To the reader: each result here is what a machine-learned model estimates the named functional would give, not a calculation or measurement. Some random noise has been added.

The estimated r2SCAN functional places the work of separation (relaxed, with the impurity staying on whichever surface gives the lower energy) for Au (111) on Sr-terminated SrHfO3 (101) (orthorhombic perovskite type) with B at a dose of 3.8e14 cm^-2 trapped beneath the film (remark: not checked against measurements) at 1.55 J/m2.
For a pair made of aluminum on the zinc site and a molybdenum interstitial (Al_Zn–Mo_i) in zinc telluride (ZnTe) (F-43m), we find the estimated HSE06 binding energy (positive if they attract) (between neutral defects) to be about 0.2 eV.
If estimated r2SCAN is used for the Au (001)-on-Li2SiO3 (100) (lithium metasilicate type) interface carrying O at an areal density of 12.1 nm^-2 (remark: not checked against measurements), the resulting relaxed separation energy per unit area is 0.1 J/m2.
For an extra Fe atom between lattice sites added to a vacancy decorated with three N on adjacent substitutional sites in diamond-cubic germanium (Fd$\bar{3}$m) (remark: all defects neutral), the interstitial-to-cluster binding energy expected from estimated HSE06 is about 1.5 eV.
